Machine-learning estimates for known or invented materials (not simulated directly).

Formula  Space group  System  Method  Isotopically pure average lattice thermal conductivity at 300 K (r2SCAN, BTE) [W/mK]
Hf6Cd5Ga2Te8S15  C2/c, no. 15  temperature: 300  ML-r2SCAN+rVV10  1.7